Estimated by a model fitted to DFT

* monoclinic HfO2 (space group P21/c), V_Hf-V_Hf pair: ML-HSE06 binding energy evaluated at the host's own trapped hole's level -0.17 eV
* 3C-SiC, 1NN complex of Te occupying one Si site with substitutional O on the C site: surrogate HSE06 binding energy of the neutral pair 1.97 eV